Learned estimates of DFT results for known or invented materials (not calculations):

As0.49Sb0.26Ge0.25 glass / ML-r²SCAN+rVV10 (remark: a learned potential made the glass) / mass density 5.4 g/cm^3
Te0.46Sb0.31Ge0.23 glass / ML-r²SCAN+rVV10 (remark: a learned potential made the glass) / mass density 5.8 g/cm^3
S0.48Ge0.39As0.13 glass / ML-r²SCAN+rVV10 (remark: a learned potential made the glass) / mass density 3.6 g/cm^3
Si0.57Ti0.43O2 glass / ML-r²SCAN+rVV10 (remark: a learned potential made the glass) / mass density 2.7 g/cm^3